Rough figures, taken from calculations and perturbed at random

approximate HSE06 gives Si on Hf's site next to interstitial Li in monoclinic HfO2 (P21/c) (remark: some electrons of Si_Hf(-2) may be the host's own) a pair binding energy (Si_Hf(-2) + Li_i(+1) → Si_Hf–Li_i(-1)) of 2 eV. approximate HSE06 gives a complex of S substituting for C and an extra, interstitial O atom in 4H-SiC (remark: S_C–O_i(+2) is lower with its parts further apart) an energy of the +2/0 transition above the valence band top of 1.89 eV.